Ba3Mg4Zn2F18 (P-1) was studied in ML-r2SCAN, where its effective mass of electrons equals 0.56 m0.

MgMn2Si9C9 (P4/mmm) was studied in ML-r2SCAN, where its effective mass of electrons equals 0.66 m0.